Machine-learning estimates, not calculations

{"formula": "Na(111) with a body-centered cubic W(100) overlayer", "xc": "ML-estimated r2SCAN+rVV10", "interface separation energy [J m-2]": 1.4}
{"formula": "RuO₂(100) with a NbB₂(0001) overlayer", "xc": "ML-estimated r2SCAN+rVV10", "interface separation energy [J m-2]": 4.9}